At the ML-r²SCAN+rVV10 level, Au and As on each other's sites in K4BiAs13Ru3Au2 in P-1 (charge: 0) shows a swap energy ΔE$_{swap}$ for two nearby atoms of 1.41 eV.